Surrogate-model predictions

At the estimated hybrid DFT (HSE06) level, Be on Zn's site next to Be on Zn's site in zinc-blende ZnS [F-43m] shows a complex binding energy for Be_Zn⁰ + Be_Zn⁰ ⇌ (Be_Zn–Be_Zn)⁰ (> 0 is attractive) of -0.02 eV.